Properties predicted by machine learning for known or invented materials (not calculations).

Compound & Space group & System & Theory & Remark & Ionization energy [eV] \\
\hline
NaGa5Se8 & P-42m & (001) surface & ML-DFT (r2SCAN) & - & 3.88 \\
Cs2Ca2SeO6 & C2/m & (001) surface & ML-DFT (r2SCAN) & - & 2.03 \\
iron metagermanate(110) & I4/m & - & ML-DFT (r2SCAN) & - & 4.57 \\
ScCuPbTe$_{3}$(221) & Cmcm & - & ML-DFT (r2SCAN) & - & 4.73 \\
CsCrP2S7 & P-1 & (001) surface & ML-DFT (r2SCAN) & - & 5.26 \\
HfGa$_{2}$Li$_{2}$SiO$_{8}$(120) & P222$_{1}$ & - & ML-DFT (r2SCAN) & - & 6.35 \\
yttrium oxyfluoride(0001) & R$\bar{3}$m & - & ML-r2SCAN+rVV10 & - & 6.77 \\
Cr$_{7}$BiPr$_{8}$O$_{24}$(001) & P$\bar{1}$ & - & ML-r2SCAN+U & 4f levels left out & 4.20 \\
MoCs$_{2}$Se$_{4}$(001) & Pnma & - & ML-r2SCAN+rVV10 & - & 4.74 \\
SnPbTe$_{2}$(110) & P4/mmm & - & ML-r2SCAN+rVV10 & - & 4.24 \\
Ge2SeS2 & Cc & (11-1) surface & ML-r2SCAN+rVV10 & - & 5.86 \\
strontium molybdate(100) & I4$_{1}$/amd & - & ML-DFT (r2SCAN) & - & 7.64 \\